| compound | space group | theory | c_v at 298 K [J g⁻¹ K⁻¹] |
|---|---|---|---|
| BeAsP | #156 | ML-r2SCAN+rVV10 | 0.527 |
| SrTi3(BO3)4 | #155 | ML-r2SCAN | 0.667 |
| ScInAsPt | #139 | ML-r2SCAN | 0.222 |
| Sr2TmTaO6 | #14 | ML-r2SCAN | 0.328 |
| Mg3ZnO4 | Pmn21 | ML-r2SCAN | 0.738 |
| FeAlTiO5 | Cm | ML-r2SCAN+U | 0.679 |
| BaSr2MgSe4 | P2/m | ML-r2SCAN+rVV10 | 0.295 |
| CuCd2InSe4 | #1 | ML-r2SCAN | 0.267 |
| Ba2GeO4 | #62 | ML-r2SCAN | 0.346 |
| SrYAlTiO6 | I-4m2 | ML-r2SCAN | 0.543 |
| In6Ag3As3Se2S4 | #25 | ML-r2SCAN+rVV10 | 0.276 |
| BaCu(SeO3)2 | C2/c | ML-r2SCAN | 0.427 |
| Be4As2Te | I-4m2 | ML-r2SCAN | 0.447 |
| BeZnS2 | #115 | ML-r2SCAN+rVV10 | 0.591 |
| Er2ZrS5 | #62 | ML-r2SCAN+rVV10 | 0.309 |
| RbBaVSe4 | #62 | ML-r2SCAN | 0.281 |